Rough figures, taken from calculations and perturbed at random

Q: What does approximate HSE06 give for Al on Zr's site next to Ta on Zr's site in monoclinic ZrO2 [P21/c]?
A: The binding energy of the complex (positive if bound) for neutral pair from neutral constituents is 4.18 eV.

Q: What does approximate HSE06 give for a complex of Si at a substitutional site and a H interstitial in diamond-cubic germanium?
A: The binding energy of the complex (positive if bound) for Fermi energy at the valence band edge is 0.21 eV.

Task: estimate the approximate HSE06 result for O on C's site next to a vacancy of Si in 4H-SiC [P63mc] (remark: v_Si can rearrange into a lower defect).
Answer: binding energy of the complex (positive if bound) for neutral pair from neutral constituents 5.63 eV

Q: What does approximate HSE06 give for a complex of a C atom occupying an As lattice site and a B vacancy defect in zinc-blende boron arsenide?
A: The binding energy of the complex (positive if bound) for C_As′ + Vac_B′′ ⇌ (C_As-Vac_B)′′′ is -0.54 eV.

Task: estimate the approximate HSE06 result for Si on N's site next to a vacancy of N in beta-Si3N4 [P63/m].
Answer: binding energy of the complex (positive if bound) for Si_N^{••} + Vac_N^{•} ⇌ (Si_N-Vac_N)^{•••} 0.07 eV

Task: estimate the approximate HSE06 result for Sn on Ga's site next to interstitial H in zinc-blende GaAs [F-43m].
Answer: binding energy of the complex (positive if bound) for Sn_Ga^{•} + H_i′ ⇌ (Sn_Ga-H_i)^{×} 0.55 eV

Q: What does approximate HSE06 give for a complex of Au at a substitutional site and a Fe interstitial in diamond cubic silicon?
A: The binding energy of the complex (positive if bound) for Au_Si′ + Fe_i^{•} ⇌ (Au_Si-Fe_i)^{×} is 0.97 eV.

Q: What does approximate HSE06 give for a complex of an Ag atom occupying a Cd lattice site and a P atom occupying a Te lattice site in zinc-blende cadmium telluride?
A: The binding energy of the complex (positive if bound) for Ag_Cd′ + P_Te′ ⇌ (Ag_Cd-P_Te)′′ is -0.4 eV.

Q: What does approximate HSE06 give for a complex of a C atom occupying an O lattice site and a Li atom occupying a Ga lattice site in β-gallium(III) oxide [C2/m] (remark: C_O–Li_Ga(-2) has rearranged away from the named sites)?
A: The binding energy of the complex (positive if bound) for Fermi energy at the conduction band edge is -0.98 eV.

Task: estimate the approximate HSE06 result for a complex of a Si atom occupying a Hf lattice site and a Hf vacancy defect in monoclinic HZO [Pc] (ordered alloy) (remark: the host may rearrange around Si_Hf–v_Hf(-1); the host may rearrange around v_Hf(-1); v_Hf can rearrange into a lower defect).
Answer: binding energy of the complex (positive if bound) for Si_Hf^{×} + Vac_Hf′ ⇌ (Si_Hf-Vac_Hf)′ 1.27 eV

Task: estimate the approximate HSE06 result for a complex of a S vacancy defect and a S vacancy defect in 2H-tungsten disulphide [P63/mmc].
Answer: binding energy of the complex (positive if bound) for Vac_S′ + Vac_S^{×} ⇌ (Vac_S-Vac_S)′ 0.46 eV

Task: estimate the approximate HSE06 result for a complex of a Sc atom occupying a Hf lattice site and a W atom occupying a Hf lattice site in m-hafnia.
Answer: binding energy of the complex (positive if bound) for Sc_Hf′ + W_Hf^{×} ⇌ (Sc_Hf-W_Hf)′ 0.47 eV